A nitrogen self-interstitial in Ge3WN6 (P21) was studied in ML-hybrid DFT (HSE06) (remark: further charges may be stable), where its acceptor ionization energy (0/-) equals 2.26 eV.
Cd on Al's site in NaCd2AlO4 (I-42m) was studied in ML-hybrid DFT (HSE06) (remark: further charges may be stable), where its acceptor ionization energy (0/-) equals 1.10 eV.
Within ML-hybrid DFT (HSE06), a carbon substitutional on phosphorus in AlGa3P4 (I-42m) (remark: further charges may be stable) is found to have an acceptor ionization energy (0/-) of 0.04 eV.
A zinc substitutional on tin in tin(IV) oxide (P42/mnm) was studied in ML-DFT (r2SCAN) (remark: further charges may be stable), where its acceptor ionization energy (0/-) equals 0.91 eV.